These calculated values have been blurred a little, so none is exact

Crystal, Symmetry, Case, Method, Remark, Result
monoclinic HfO2, P21/c, nearest-neighbor pair of a tantalum atom occupying a hafnium site and lutetium replacing a hafnium atom, approximate HSE06, -, transition level above valence band (+1/0) 0.45 eV
4H-SiC, -, Mg_Si-Mg_Si complex, approximate HSE06, Mg_Si–Mg_Si can rearrange into a lower defect, transition level for -2/-3 relative to the VBM 1.24 eV
"Hf0.5Zr0.5O2 in hafnia's polar orthorhombic form, with Hf and Zr in alternate (001) planes", -, Ta at a site normally held by Hf adjacent to a single N atom replacing O, approximate HSE06, the host may rearrange around N_O–Ta_Hf(+6); N_O–Ta_Hf(+6) may not be converged, transition level above valence band (+6/+4) 1.31 eV